Estimated by a model fitted to DFT

Compound; Symmetry; System; Functional; Result
baddeleyite-type hafnium(IV) oxide; -; Ti_Hf–W_Hf; ML-DFT-HSE06; E_b (isolated defects minus complex) for (Ti_Hf–W_Hf)²⁺ formed from Ti_Hf⁰ + W_Hf²⁺ 0.22 eV
4H-SiC; P63mc; B on Si's site next to Bi on C's site; ML-DFT-HSE06; E_b (isolated defects minus complex) for Fermi energy at the conduction band edge 1.01 eV
diamond cubic elemental silicon; -; V_Si–Coᵢ; ML-estimated DFT-HSE06; E_b (isolated defects minus complex) for (V_Si–Coᵢ)⁺ formed from V_Si⁰ + Coᵢ⁺ 1.15 eV
corundum (aluminum(III) oxide); -; Sn_Al–Zr_Al; ML-DFT-HSE06; E_b (isolated defects minus complex) for (Sn_Al–Zr_Al)⁰ formed from Sn_Al⁻ + Zr_Al⁺ 1.63 eV
alpha-quartz SiO2; P3221; Ca on Si's site next to interstitial K; estimated DFT-HSE06; E_b (isolated defects minus complex) for (Ca_Si–Kᵢ)⁰ formed from Ca_Si⁻ + Kᵢ⁺ 1.93 eV
tungstenite (tungsten(IV) sulfide); P6₃/mmc; Lu_W–Sr_W; ML-estimated DFT-HSE06; E_b (isolated defects minus complex) for (Lu_W–Sr_W)²⁻ formed from Lu_W⁻ + Sr_W⁻ -0.02 eV
monoclinic zirconium(IV) oxide; -; Te_O–Crᵢ; estimated DFT-HSE06; E_b (isolated defects minus complex) for (Te_O–Crᵢ)²⁻ formed from Te_O⁻ + Crᵢ⁻ 0.69 eV
rhombohedral lanthanum aluminium oxide; -; Mo_La–W_La; ML-estimated DFT-HSE06; E_b (isolated defects minus complex) for neutral defects 0.78 eV
h-BN; P63/mmc; O on N's site next to interstitial vanadium (V, which isn't a vacancy); ML-DFT-HSE06; E_b (isolated defects minus complex) for (O_N–vanadiumᵢ)⁰ formed from O_N⁰ + vanadiumᵢ⁰ 2.02 eV
2H-aluminium nitride; -; Be_Al–Fe_Al; ML-estimated DFT-HSE06; E_b (isolated defects minus complex) for (Be_Al–Fe_Al)⁰ formed from Be_Al⁰ + Fe_Al⁰ 0.29 eV
alpha-gallium mononitride; -; Re_Ga–Cuᵢ; ML-DFT-HSE06; E_b (isolated defects minus complex) for Fermi energy at mid-gap 0.07 eV
zinc blende gallium monoarsenide; -; Li_Ga–Si_As; surrogate DFT-HSE06; E_b (isolated defects minus complex) for (Li_Ga–Si_As)²⁻ formed from Li_Ga⁻ + Si_As⁻ -0.12 eV